None of the values below was calculated or measured; each is a machine-learned estimate of what the named method would yield. Some random noise has been added.

Estimated r2SCAN impurity-modified work of separation for RuAl(110) on ReB2(11-20) (rhenium diboride structure) with 10.7 atoms/nm² of Cl between them (remark: not checked against measurements): 1.1 J/m2.
Next is the interface between Bi(0001) and MoN-ended MoN(11-20) (δ-MoN structure) containing a sheet density of 3.6e14 Cl atoms per cm² (remark: this method has passed no lab check, and failed one on pairs that react), where estimated r2SCAN+rVV10 puts the interfacial work of separation at 0.4 J/m².
Modelling Ir(111) on baddeleyite-type HfO2(111) with 8.2 B atoms per square nanometre between them (remark: this method failed a lab check: a work of adhesion's change between two substrates) with estimated r2SCAN+rVV10, one finds that the relaxed work of separation is about 2.23 J/m².
The estimated r2SCAN functional places the relaxed separation work (lower of the values for leaving the impurity on the film or on the substrate) for the interface between Mo(110) and Ti-ended PbTiO3(100) (tetragonal perovskite structure) containing C at a dose of 6.1e14 cm^-2 (remark: not checked against measurements) at about 0.9 J/m2.
For a system consisting of the Al3Sc(111)/Al-ended 211 MAX-type Ta2AlC(0001) boundary decorated with 2.8e14 atoms/cm² of F (remark: this method has passed no lab check, and failed one on pairs that react), the estimated r2SCAN+rVV10 relaxed work of separation (cost per unit area of detaching the film, with the impurity on the more favourable face) is 1.9 J/m2.
For the work of separation (relaxed separated slabs minus the joined interface, per unit area, with the impurity on its preferred side) of Ba(110) in contact with β-NaFeO2-type MgSiN2(100) across an interface containing a sheet density of 9.4e14 N atoms per cm² (remark: this method failed its lab check), estimated r2SCAN+rVV10 yields 1.1 J/m².
Using estimated r2SCAN, we find that the relaxed work of separation (impurity left on the energetically preferred surface) for Ba(110) bonded to β-NaFeO2-type MgSiN2(100) with O at 1.33 monolayer coverage in between (remark: not checked against measurements) is 1.09 J/m2.
Estimated r2SCAN | an overlayer of Mo(110) on Sr-ended SrZrO3(101) (orthorhombic perovskite structure) with S at 1 monolayer coverage at the buried interface (remark: not checked against measurements) | work of separation (relaxed, with the impurity staying on whichever surface gives the lower energy) | 0.3 J/m²
Estimated r2SCAN+rVV10 | an interface holding B at an areal density of 12.4 nm^-2 between Pd(111) and rock salt-type TiN(110) (remark: this method has passed no lab check, and failed one on pairs that react) | work of separation | 4.04 J/m²
Method: estimated r2SCAN+rVV10; property: relaxed work of separation (impurity left on the energetically preferred surface); structure: Ag(111) on β-YF3-type YF3(001) with B at a coverage of 0.83 ML between them (remark: this method failed a lab check: a work of adhesion's change between two substrates); value: 0.5 J/m2.
Density functional theory with estimated r2SCAN puts the interfacial work of separation for the La(111)/fluorite-type CaF2(110) boundary decorated with O at a coverage of 0.60 ML (remark: not checked against measurements) at 0.9 J/m².
Method: estimated r2SCAN; property: relaxed separation work; structure: an overlayer of Ba(110) on B-ended aluminium diboride-type VB2(0001) with N at a dose of 9.0e14 cm^-2 at the buried interface (remark: not checked against measurements); value: about 1.9 J/m².
